Task: estimate the ML model of a dielectric-dependent hybrid+SOC result for β-Al1.5In0.25Ga0.25O3/β-Al0.5In0.25Ga1.25O3 on β-Ga2O3(010) (remark: this method failed a lab check).
Answer: conduction band offset Ec(second layer) − Ec(first layer) -0.73 eV